1. trigonal Ba2 Bi6 Dy1 In4 Mg5 (space group P3m1, #156): ML-r2SCAN meta-GGA highest plasma frequency 2.65 eV
2. YPt5Au (space group P4/mmm): ML-r2SCAN meta-GGA highest plasma frequency 5.24 eV
3. orthorhombic C1 Co1 Hf3 (space group Cmcm, #63): ML-r2SCAN meta-GGA highest plasma frequency 2.84 eV
4. tetragonal Ni5 S2 Sb1 (space group I4/mmm, #139): ML-r2SCAN meta-GGA highest plasma frequency 4.19 eV
5. Mg7Au2Ga (space group P3m1): ML-r2SCAN meta-GGA highest plasma frequency 5.86 eV
6. Zn6In4Sn8Rh3 (space group P4122): ML-r2SCAN meta-GGA highest plasma frequency 4.10 eV
7. rhombohedral Cu9 Sc2 Y1 (space group R3̄m, #166): ML-r2SCAN meta-GGA highest plasma frequency 4.68 eV
8. trigonal Al6 Au4 Cr2 Sc2 Sr3 (space group P3m1, #156): ML-r2SCAN meta-GGA highest plasma frequency 3.27 eV
9. hexagonal Sn1 Zn3 (space group P6̄m2, #187): ML-r2SCAN meta-GGA highest plasma frequency 9.06 eV
10. Sr5Ca4La (space group I-42m): ML-r2SCAN meta-GGA highest plasma frequency 1.68 eV
11. monoclinic Co1 Ru1 S4 (space group C2/m, #12): ML-r2SCAN+rVV10 highest plasma frequency 2.99 eV
12. orthorhombic Sc3 Tb5 (space group Imma, #74): ML-r2SCAN meta-GGA highest plasma frequency 2.47 eV
13. orthorhombic Mg3 Sr3 Y1 Zn1 (space group Pmmm, #47): ML-r2SCAN meta-GGA highest plasma frequency 3.67 eV
14. monoclinic K1 La2 O6 Pt1 (space group C2/m, #12): ML-r2SCAN meta-GGA highest plasma frequency 0.75 eV
15. tetragonal platinum manganese (space group P4/mmm, #123): ML-r2SCAN meta-GGA highest plasma frequency 2.77 eV
16. Sr2Ga3In6 (space group P-62m): ML-r2SCAN meta-GGA highest plasma frequency 4.01 eV